Output of a DFT surrogate (not simulated directly):

## interface of K0.5Na0.5Ta0.25Nb0.75O3 with BaSnO3, pseudomorphic on PbHfO3(001)
an ML model of a dielectric-dependent hybrid with spin–orbit coupling results
remark: this method failed a lab check
valence-band offset (K0.5Na0.5Ta0.25Nb0.75O3 minus BaSnO3): 0.71 eV

## interface of NaTaO3 with Ba0.5Pb0.5Hf0.25Ge0.75O3, pseudomorphic on SrTiO3(001)
an ML model of a dielectric-dependent hybrid with spin–orbit coupling results
remark: this method failed a lab check
valence-band offset (NaTaO3 minus Ba0.5Pb0.5Hf0.25Ge0.75O3): -0.95 eV

## interface of LaSc0.25Ga0.75O3 with PbSnO3, pseudomorphic on La0.5Y0.5ScO3(001)
an ML model of a dielectric-dependent hybrid with spin–orbit coupling results
remark: this method failed a lab check
valence-band offset (LaGa0.75Sc0.25O3 minus PbSnO3): -0.58 eV

## β-Al0.75Ga1.25O3/β-Al0.5In0.25Ga1.25O3 on β-Al0.5Ga1.5O3(010)
an ML model of a dielectric-dependent hybrid with spin–orbit coupling results
remark: this method failed a lab check
valence-band offset (β-Al0.75Ga1.25O3 minus β-Al0.5In0.25Ga1.25O3): -0.10 eV

## interface of BaTi0.75Hf0.25O3 with KTaO3, pseudomorphic on PbSnO3(001)
an ML model of a dielectric-dependent hybrid with spin–orbit coupling results
remark: this method failed a lab check
valence-band offset (BaHf0.25Ti0.75O3 minus KTaO3): 0.03 eV

## SrHfO3/LaScO3 on PbZr0.5Hf0.5O3(001)
an ML model of a dielectric-dependent hybrid with spin–orbit coupling results
remark: this method failed a lab check
valence-band offset (SrHfO3 minus LaScO3): -0.51 eV

## YAl0.5In0.5O3/Ba0.5Pb0.5Hf0.25Ti0.75O3 on AgNbO3(001)
an ML model of a dielectric-dependent hybrid with spin–orbit coupling results
remark: this method failed a lab check
valence-band offset (YAl0.5In0.5O3 minus Ba0.5Pb0.5Hf0.25Ti0.75O3): -0.97 eV

## NaTa0.25Sb0.75O3/SrHf0.25Sn0.75O3 on KTaO3(001)
an ML model of a dielectric-dependent hybrid with spin–orbit coupling results
remark: this method failed a lab check
valence-band offset (NaTa0.25Sb0.75O3 minus SrHf0.25Sn0.75O3): 0.07 eV

## interface of β-AlGa0.75In0.25O3 with β-Al0.25In0.5Ga1.25O3, pseudomorphic on β-In0.25Ga1.75O3(010)
an ML model of a dielectric-dependent hybrid with spin–orbit coupling results
remark: this method failed a lab check
valence-band offset (β-AlIn0.25Ga0.75O3 minus β-Al0.25In0.5Ga1.25O3): -0.18 eV

## LaGaO3/PbTiO3 on AgTaO3(001)
an ML model of a dielectric-dependent hybrid with spin–orbit coupling results
remark: this method failed a lab check
valence-band offset (LaGaO3 minus PbTiO3): -1.19 eV

## interface of SrTi0.75Zr0.25O3 with KTaO3, pseudomorphic on BaTiO3(001)
an ML model of a dielectric-dependent hybrid with spin–orbit coupling results
remark: this method failed a lab check
valence-band offset (SrZr0.25Ti0.75O3 minus KTaO3): 0.17 eV

## interface of LaInO3 with PbSnO3, pseudomorphic on PbZr0.5Sn0.5O3(001)
an ML model of a dielectric-dependent hybrid with spin–orbit coupling results
remark: this method failed a lab check
valence-band offset (LaInO3 minus PbSnO3): -0.43 eV

## interface of β-Ga1.5Al0.5O3 with β-Al1.25In0.25Ga0.5O3, pseudomorphic on β-Al0.75In0.25GaO3(−201)
an ML model of a dielectric-dependent hybrid with spin–orbit coupling results
remark: this method failed a lab check
valence-band offset (β-Al0.5Ga1.5O3 minus β-Al1.25In0.25Ga0.5O3): 0.10 eV

## interface of β-Al0.25In0.5Ga1.25O3 with β-Al1.25In0.25Ga0.5O3, pseudomorphic on β-Ga2O3(001)
an ML model of a dielectric-dependent hybrid with spin–orbit coupling results
remark: this method failed a lab check
valence-band offset (β-Al0.25In0.5Ga1.25O3 minus β-Al1.25In0.25Ga0.5O3): 0.41 eV

## interface of β-Ga1.75In0.25O3 with β-Al1.25In0.25Ga0.5O3, pseudomorphic on β-Al1.25Ga0.75O3(001)
an ML model of a dielectric-dependent hybrid with spin–orbit coupling results
remark: this method failed a lab check
valence-band offset (β-In0.25Ga1.75O3 minus β-Al1.25In0.25Ga0.5O3): 0.24 eV

## interface of β-Ga0.75Al1.25O3 with β-Ga1.5Al0.5O3, pseudomorphic on β-AlIn0.25Ga0.75O3(−201)
an ML model of a dielectric-dependent hybrid with spin–orbit coupling results
remark: this method failed a lab check
valence-band offset (β-Al1.25Ga0.75O3 minus β-Al0.5Ga1.5O3): -0.25 eV

## β-Al0.5Ga1.5O3/β-Al1.25In0.25Ga0.5O3 on β-Al0.75Ga1.25O3(−201)
an ML model of a dielectric-dependent hybrid with spin–orbit coupling results
remark: this method failed a lab check
valence-band offset (β-Al0.5Ga1.5O3 minus β-Al1.25In0.25Ga0.5O3): 0.03 eV

## interface of β-Al0.25In0.25Ga1.5O3 with β-Ga1.5Al0.5O3, pseudomorphic on β-Al0.5In0.25Ga1.25O3(010)
an ML model of a dielectric-dependent hybrid with spin–orbit coupling results
remark: this method failed a lab check
valence-band offset (β-Al0.25In0.25Ga1.5O3 minus β-Al0.5Ga1.5O3): -0.07 eV

## interface of LaGaO3 with K0.5Ag0.5Ta0.5Sb0.5O3, pseudomorphic on BiScO3(001)
an ML model of a dielectric-dependent hybrid with spin–orbit coupling results
remark: this method failed a lab check
valence-band offset (LaGaO3 minus K0.5Ag0.5Ta0.5Sb0.5O3): 0.04 eV

## β-In0.25Ga1.75O3/β-Al0.75Ga1.25O3 on β-Al0.75Ga1.25O3(010)
an ML model of a dielectric-dependent hybrid with spin–orbit coupling results
remark: this method failed a lab check
valence-band offset (β-In0.25Ga1.75O3 minus β-Al0.75Ga1.25O3): -0.02 eV

## interface of β-AlGa0.75In0.25O3 with β-Ga0.5Al1.5O3, pseudomorphic on β-Al0.25Lu1.75O3(010)
an ML model of a dielectric-dependent hybrid with spin–orbit coupling results
remark: this method failed a lab check
valence-band offset (β-AlIn0.25Ga0.75O3 minus β-Al1.5Ga0.5O3): 0.10 eV

## interface of KNb0.5Ta0.5O3 with PbTi0.75Sn0.25O3, pseudomorphic on GdScO3(001)
an ML model of a dielectric-dependent hybrid with spin–orbit coupling results
remark: this method failed a lab check
valence-band offset (KTa0.5Nb0.5O3 minus PbSn0.25Ti0.75O3): -0.92 eV

## interface of KSb0.5Nb0.5O3 with CaZrO3, pseudomorphic on Ba0.5Sr0.5TiO3(001)
an ML model of a dielectric-dependent hybrid with spin–orbit coupling results
remark: this method failed a lab check
valence-band offset (KNb0.5Sb0.5O3 minus CaZrO3): -0.09 eV

## SrZr0.5Ti0.5O3/BaTiO3 on Ba0.5Pb0.5HfO3(001)
an ML model of a dielectric-dependent hybrid with spin–orbit coupling results
remark: this method failed a lab check
valence-band offset (SrZr0.5Ti0.5O3 minus BaTiO3): -0.48 eV

## interface of LaInO3 with BaZrO3, pseudomorphic on Ba0.5Ca0.5ZrO3(001)
an ML model of a dielectric-dependent hybrid with spin–orbit coupling results
remark: this method failed a lab check
valence-band offset (LaInO3 minus BaZrO3): 0.44 eV

## interface of β-Ga2O3 with β-AlGaO3, pseudomorphic on β-Al1.5Ga0.5O3(−201)
an ML model of a dielectric-dependent hybrid with spin–orbit coupling results
remark: this method failed a lab check
valence-band offset (β-Ga2O3 minus β-AlGaO3): 0.22 eV

## interface of PbZrO3 with NaSbO3, pseudomorphic on SrTiO3(001)
an ML model of a dielectric-dependent hybrid with spin–orbit coupling results
remark: this method failed a lab check
valence-band offset (PbZrO3 minus NaSbO3): 1.73 eV

## interface of β-Ga1.75In0.25O3 with β-Ga1.25Al0.75O3, pseudomorphic on β-In0.25Ga1.75O3(010)
an ML model of a dielectric-dependent hybrid with spin–orbit coupling results
remark: this method failed a lab check
valence-band offset (β-In0.25Ga1.75O3 minus β-Al0.75Ga1.25O3): -0.08 eV

## PbZr0.75Sn0.25O3/BiInO3 on PbZr0.75Sn0.25O3(001)
an ML model of a dielectric-dependent hybrid with spin–orbit coupling results
remark: this method failed a lab check
valence-band offset (PbZr0.75Sn0.25O3 minus BiInO3): -0.04 eV

## interface of CaTiO3 with NaSbO3, pseudomorphic on PbTiO3(001)
an ML model of a dielectric-dependent hybrid with spin–orbit coupling results
remark: this method failed a lab check
valence-band offset (CaTiO3 minus NaSbO3): 0.81 eV

## β-Al0.75Ga1.25O3/β-Al1.25In0.5Ga0.25O3 on β-Al0.25Ga1.75O3(001)
an ML model of a dielectric-dependent hybrid with spin–orbit coupling results
remark: this method failed a lab check
valence-band offset (β-Al0.75Ga1.25O3 minus β-Al1.25In0.5Ga0.25O3): 0.00 eV

## LaAl0.75Sc0.25O3/BiAl0.25Sc0.75O3 on LSAT(001)
an ML model of a dielectric-dependent hybrid with spin–orbit coupling results
remark: this method failed a lab check
valence-band offset (LaAl0.75Sc0.25O3 minus BiAl0.25Sc0.75O3): -1.10 eV